Formula, Symmetry, Functional, ε(0)
Ti7SiO16, Immm, ML-r²SCAN, 124